- cubic Tl3GaO6 [Ia-3]: ML-HSE06 formation energy -0.84 eV per atom
- triclinic V8As7PO40 [P-1]: ML-r2SCAN shear modulus 45.0 GPa
- NaTl3Ag2Cd2Hg2S10 [C222]: ML-r2SCAN shear modulus 13.3 GPa
- a-Y2O3-Al2O3-HfO2 (molar ratio 67:11.6:21.4): ML-r2SCAN+rVV10 (remark: a learned potential made the glass) density 5.50 g/cm³
- tetragonal AlCu2MoO5 [P-4m2]: ML-PBEsol resistivity at 300 K 68 μΩ cm
- ZrO2/SrSn interface: ML-r2SCAN (remark: a learned potential made the glass; this method failed a lab check) effective work function 3.55 eV
- tetragonal NiScAlO4 [P4122], (112) slab: ML-r2SCAN+U surface energy 1.71 J/m²
- rhombohedral Ca3MoAl8 [R3m]: ML-r2SCAN plasma frequency 3.07 eV
- hexagonal RbTaO2 [P63/mmc]: ML-r2SCAN+rVV10 bulk modulus 160 GPa
- a-As62S38: an ML model of a learned potential density 3.53 g/cm³
- Tl2CaSnTe4 [I-42m]: ML-PBEsol+U, on the structure from r2SCAN electronic permittivity 11.0
- monoclinic TlSr2RuO6 [C2/m]: ML-r2SCAN hole mass 2.16 m_e
- Ca6HfO12 [R-3]: ML-r2SCAN formation energy -2.59 eV per atom
- monoclinic K2AgF4, (10-2) slab: ML-r2SCAN ionization potential 5.27 eV
- tetragonal Li2MnGe [I4/mmm], (100) slab: ML-r2SCAN surface energy 0.81 J/m²
- hexagonal La6NiBi2 [P-62m], (11-20) slab: ML-r2SCAN adsorption energy of H by r2SCAN -1.10 eV
- Pt3Sn(111) on BeAl2O4(101) (olivine structure): ML-r2SCAN+rVV10 (remark: this method failed a lab check) work of separation 1.24 J/m²
- UAlSn [F-43m]: ML-r2SCAN+rVV10 estimated band gap 0.00 eV
- Rh8As4SiSe3 [R-3m]: ML-r2SCAN shear modulus 52 GPa
- tetragonal CoGaWO6 [P42nm]: ML-r2SCAN+U (remark: without LO-TO splitting) highest zone-center phonon frequency 885 cm⁻¹
- cubic PbTe (100)/cubic HgF2 (111): ML-r2SCAN+rVV10 (remark: this method failed a lab check) work of separation 0.85 J/m²
- tetragonal TiHfO4 [I-4m2], absolute temperature 300 K: ML-r2SCAN isotopically pure lattice thermal conductivity 8.0 W/(m K)
- film of VNi3 on Ge (111): ML-r2SCAN with HSE06 band edges (remark: this method failed a lab check) electron barrier 0.60 eV
- CuPd (110) coating on HfC (001): ML-r2SCAN+rVV10 (remark: this method failed a lab check) work of separation 2.85 J/m²